Estimates for ideal, clean interfaces

Task: estimate the estimated r²SCAN+rVV10 result for Fm-3m Al(110) on P2/c LuTaO4(010) (remark: this method failed a lab check: work of separation).
Answer: W_sep 0.8 J m⁻²

Q: What does estimated r²SCAN+rVV10 give for orthorhombic TaNi3 (001) deposited on cubic cobalt disilicide (111)?
A: The W_sep is 3.99 J m⁻².

Q: What does estimated r²SCAN+rVV10 give for hexagonal yttrium diboride (10-10) deposited on orthorhombic copper germanium telluride (121)?
A: The W_sep is 2.45 J m⁻².

Task: estimate the estimated r²SCAN+rVV10 result for rhombohedral Ti5Al2C3 (0001) deposited on cubic Cu3Au (110).
Answer: W_sep 3.97 J m⁻²

Q: What does estimated r²SCAN+rVV10 give for hexagonal cadmium (0001) deposited on tetragonal Ta2Ni (101)?
A: The W_sep is 2.69 J m⁻².

Q: What does estimated r²SCAN+rVV10 give for tetragonal dicobalt boride (101) deposited on orthorhombic titanium monoboride (101)?
A: The W_sep is 4.63 J m⁻².

Q: What does estimated r²SCAN+rVV10 give for hexagonal ruthenium (10-10) deposited on tetragonal bismuth oxyfluoride (001) (remark: this method failed a lab check: work of separation)?
A: The W_sep is 0.95 J m⁻².

Q: What does estimated r²SCAN+rVV10 give for cubic palladium (111) deposited on orthorhombic palladium tetrafluoride (010) (remark: this method failed a lab check: work of separation)?
A: The W_sep is 2.12 J m⁻².

Q: What does estimated r²SCAN+rVV10 give for hexagonal Ti2GaN (0001) deposited on orthorhombic copper cadmium germanium sulfide (010) (remark: this method failed a lab check: work of separation)?
A: The W_sep is 3.05 J m⁻².

Q: What does estimated r²SCAN+rVV10 give for cubic sodium (110) deposited on hexagonal ruthenium (10-10)?
A: The W_sep is 1.77 J m⁻².

Q: What does estimated r²SCAN+rVV10 give for Fm-3m NbC(100) on Pm-3m BaZrO3(100) (remark: this method failed a lab check: work of separation)?
A: The W_sep is 1.04 J m⁻².

Task: estimate the estimated r²SCAN+rVV10 result for Pnma HfSi(001) on I-42d ZnSiAs2(110) (remark: this method failed a lab check: work of separation).
Answer: W_sep 1.44 J m⁻²

Q: What does estimated r²SCAN+rVV10 give for rhombohedral RbLuSe2 (10-14) deposited on rhombohedral barium hexafluorotitanate (11-20)?
A: The W_sep is 0.35 J m⁻².

Q: What does estimated r²SCAN+rVV10 give for monoclinic molybdenum ditelluride (001) deposited on rhombohedral KErS2 (10-14) (remark: this method failed a lab check: work of separation)?
A: The W_sep is 0.32 J m⁻².

Task: estimate the estimated r²SCAN+rVV10 result for Fd-3m YRh2(110) on P42/mnm MoO2(100).
Answer: W_sep 2.81 J m⁻²

Task: estimate the estimated r²SCAN+rVV10 result for cubic potassium sulfide (111) deposited on cubic KHgF3 (100).
Answer: W_sep 1.5 J m⁻²